Within ML-DFT (r2SCAN), the (010) surface of MgRb2H3F (space group Immm) (from the bulk band edges) is found to have a valence band maximum below the vacuum level of 3.7 eV. The (101) surface of Ba3ZrS5 (space group I4/mcm) (from the bulk band edges) was studied in ML-r2SCAN+rVV10, where its valence band maximum below the vacuum level equals 5.1 eV. The (031) surface of V3Th2KO12 (space group P2_1) (from the bulk band edges) was studied in ML-hybrid DFT (HSE06), where its valence band maximum below the vacuum level equals 8.4 eV. The (110) surface of H4Si3O4 (space group I-42d) (from the bulk band edges) was studied in ML-hybrid DFT (HSE06), where its valence band maximum below the vacuum level equals 8.9 eV. Within ML-DFT (r2SCAN), the (100) surface of Be2Ge2AsP3 (space group C2) (from the bulk band edges) is found to have a valence band maximum below the vacuum level of 5.6 eV. The (111) surface of Sn3SrCl8 (space group Pm-3m) (from the bulk band edges) was studied in ML-hybrid DFT (HSE06), where its valence band maximum below the vacuum level equals 7.0 eV. The (010) surface of La2MgVO6 (space group P21/c) (from the bulk band edges) was studied in ML-hybrid DFT (HSE06), where its valence band maximum below the vacuum level equals 5.8 eV. The (121) surface of FeCrO4·H2O (space group P-1) (from the bulk band edges) was studied in ML-r2SCAN+U, where its valence band maximum below the vacuum level equals 7.4 eV. The (001) surface of MoNa4Se5 (space group P1) (from the bulk band edges) was studied in ML-hybrid DFT (HSE06), where its valence band maximum below the vacuum level equals 4.9 eV. The (001) surface of SnFeAg2Se4 (space group I-42m) (from the bulk band edges) was studied in ML-hybrid DFT (HSE06), where its valence band maximum below the vacuum level equals 5.4 eV. The (21-30) surface of NaTlO (space group P63mc) (from the bulk band edges) was studied in ML-DFT (r2SCAN), where its valence band maximum below the vacuum level equals 3.7 eV. The (010) surface of CdMgTe2 (space group Amm2) (from the bulk band edges) was studied in ML-hybrid DFT (HSE06), where its valence band maximum below the vacuum level equals 6.0 eV. Within ML-DFT (r2SCAN), the (10-12) surface of Mo2SeS3 (space group P6_3/mmc) (from the bulk band edges) is found to have a valence band maximum below the vacuum level of 5.3 eV. The (100) surface of BaV2Te2 (space group Pnma) (from the bulk band edges) was studied in ML-r2SCAN+rVV10, where its valence band maximum below the vacuum level equals 3.6 eV. Within ML-r2SCAN+rVV10, the (01-12) surface of LaAg3S3 (space group R-3) (from the bulk band edges) is found to have a valence band maximum below the vacuum level of 5.3 eV. The (001) surface of LaCs3As2 (space group P2_1/c) (from the bulk band edges) was studied in ML-r2SCAN+rVV10, where its valence band maximum below the vacuum level equals 1.8 eV. The (100) surface of BaGd2CuO5 (space group P1) (from the bulk band edges) was studied in ML-DFT (r2SCAN), where its valence band maximum below the vacuum level equals 4.1 eV. Within ML-hybrid DFT (HSE06), the (110) surface of Ta2SbAsF20 (space group C2/c) (from the bulk band edges) is found to have a valence band maximum below the vacuum level of 11.9 eV. The (112) surface of YTeCl (space group P4/mmm) (from the bulk band edges) was studied in ML-r2SCAN+rVV10, where its valence band maximum below the vacuum level equals 5.1 eV. The (0001) surface of Cs2NaRhH6 (space group P-3m1) (from the bulk band edges) was studied in ML-DFT (r2SCAN), where its valence band maximum below the vacuum level equals 3.7 eV. Within ML-DFT (r2SCAN), the (001) surface of Ga2SrP2 (space group P2/m) (from the bulk band edges) is found to have a valence band maximum below the vacuum level of 3.6 eV. The (011) surface of Sc2Si4CN6 (space group P2_1/c) (from the bulk band edges) was studied in ML-hybrid DFT (HSE06), where its valence band maximum below the vacuum level equals 5.8 eV. Within ML-DFT (r2SCAN), the (112) surface of barium diselenide (space group I4/mcm) (from the bulk band edges) is found to have a valence band maximum below the vacuum level of 3.9 eV. The (22-1) surface of Ge7SiO16 (space group P2) (from the bulk band edges) was studied in ML-hybrid DFT (HSE06), where its valence band maximum below the vacuum level equals 9.8 eV. Within ML-DFT (r2SCAN), the (10-11) surface of SrMg2FeH8 (space group P-3m1) (from the bulk band edges) is found to have a valence band maximum below the vacuum level of 4.1 eV. Within ML-hybrid DFT (HSE06), the (010) surface of AsSb (space group Pbca) (from the bulk band edges) is found to have a valence band maximum below the vacuum level of 4.6 eV. Within ML-hybrid DFT (HSE06), the (112) surface of PH6SNO3 (space group I-42d) (from the bulk band edges) is found to have a valence band maximum below the vacuum level of 6.9 eV. Within ML-r2SCAN+rVV10, the (100) surface of AuLi3S2 (space group Ibam) (from the bulk band edges) is found to have a valence band maximum below the vacuum level of 4.5 eV. Within ML-hybrid DFT (HSE06), the (010) surface of Bi2CdBa2 (space group Ibam) (from the bulk band edges) is found to have a valence band maximum below the vacuum level of 3.1 eV. The (211) surface of Sr4Ba8As6O3 (space group P-1) (from the bulk band edges) was studied in ML-hybrid DFT (HSE06), where its valence band maximum below the vacuum level equals 2.6 eV. Within ML-hybrid DFT (HSE06), the (100) surface of C5H3CdN5O2 (space group P2_1/c) (from the bulk band edges) is found to have a valence band maximum below the vacuum level of 7.1 eV. Within ML-DFT (r2SCAN), the (001) surface of SrHfO3 (space group Pnma) (from the bulk band edges) is found to have a valence band maximum below the vacuum level of 6.3 eV.